formula & functional & interface dipole (ID) [eV] \\
\hline
NdAlO$_{3}$(11$\bar{2}$0)/RbLaO$_{2}$(10$\bar{1}$4), fit 3 & ML-r2SCAN+rVV10 & 2.1 \\
Fd-3m La2Zr2O7(110) on Cmcm Sr2Ta2O7(010) & ML-r2SCAN+rVV10 & -0.3 \\
LaTe(100)/ZnF$_{2}$(100) & ML-r2SCAN+rVV10 & -1.9 \\
P4/nmm CaHBr(001) on I-4 Cu2BeSnS4(100) & ML-r2SCAN+rVV10 & 0.2 \\
InSe(0001) [P6$_{3}$/mmc]/Na$_{2}$PtO$_{2}$(001) & ML-r2SCAN+rVV10 & 1.5 \\
Y$_{2}$Ti$_{2}$O$_{7}$(110)/BaSrTi$_{2}$O$_{6}$(100) [perovskite (110)] & ML-r2SCAN+rVV10 & -0.5 \\
Sm$_{2}$O$_{2}$Te(101)/BaAl$_{2}$O$_{4}$(0001) & ML-r2SCAN+rVV10 & -1.0 \\
AlInN$_{2}$(110) [wurtzite (10-10)]/RbLuSe$_{2}$(11$\bar{2}$0), fit 2 & ML-r2SCAN+rVV10 & 0.5 \\
Al$_{4}$C$_{3}$(0001)/KAlF$_{4}$(001) & ML-r2SCAN+rVV10 & 0.8 \\
SiC$_{2}$N$_{4}$(110)/AgInS$_{2}$(101) & ML-r2SCAN+rVV10 & -0.4 \\
Si$_{2}$N$_{2}$O(110)/BaSe$_{3}$(001) & ML-r2SCAN+rVV10 & 0.4 \\
Pnma Co2Si(001) on R-3c InF3(01-12), fit 2 & ML-r2SCAN+rVV10 & -1.5 \\
IrGe(011)/GaPO$_{4}$(10$\bar{1}$2), fit 3 & ML-r2SCAN+rVV10 & -1.8 \\
Lu$_{2}$O$_{3}$(100)/BAsO$_{4}$(100), fit 2 & ML-r2SCAN+rVV10 & -1.6 \\
I-4 Ni3P(110) on P43212 Y2Ge2O7(001) & ML-r2SCAN+rVV10 & 0.8 \\
MnPd(001)/tetragonal BaTiO$_{3}$(100) & ML-r2SCAN+rVV10 & 0.0 \\
R-3m LiCoO2(0001) on P2/c InTaO4(010) & ML-r2SCAN+rVV10 & -2.2 \\
Nb$_{4}$AlC$_{3}$(0001)/PbBrF(001) & ML-r2SCAN+rVV10 & -0.2 \\
F-43m ZnSe(100) on F-43m ZnTe(110) & ML-r2SCAN+rVV10 & 0.2 \\
VTc(111)/Li$_{2}$O(111) & ML-r2SCAN+rVV10 & 3.0 \\
RbCl(110)/RbHoS$_{2}$(10$\bar{1}$1) & ML-r2SCAN+rVV10 & 0.3 \\
GeF$_{2}$(100)/AgYTe$_{2}$(001), fit 2 & ML-r2SCAN+rVV10 & -0.3 \\
BeTe(110)/LaSF(001) & ML-r2SCAN+rVV10 & 0.4 \\
InSb(110)/NaInSe$_{2}$(10$\bar{1}$4) & ML-r2SCAN+rVV10 & 0.4 \\
BaAu$_{2}$P$_{4}$(001)/NdOCl(001) & ML-r2SCAN+rVV10 & 0.1 \\
LiBr(100)/hexagonal BN(0001) & ML-r2SCAN+rVV10 & 0.2 \\
YCuS$_{2}$(100)/SrBi$_{2}$Ta$_{2}$O$_{9}$(110), fit 3 & ML-r2SCAN+rVV10 & 1.3 \\
TiSi$_{2}$(111) [Fddd]/Ba$_{4}$Sb$_{2}$O(001) & ML-r2SCAN+rVV10 & 1.6 \\
hexagonal BN(0001)/RuSi(110), fit 2 & ML-r2SCAN+rVV10 & -0.6 \\
AlTaO$_{4}$(010)/Ba$_{5}$Ta$_{4}$O$_{15}$(0001) & ML-r2SCAN+rVV10 & 2.3 \\
ScN(100)/Bi$_{2}$Te$_{2}$S(0001) & ML-r2SCAN+rVV10 & -0.4 \\
Pt(110)/AlInN$_{2}$(100) [wurtzite (11-20)] & ML-r2SCAN+rVV10 & 0.9 \\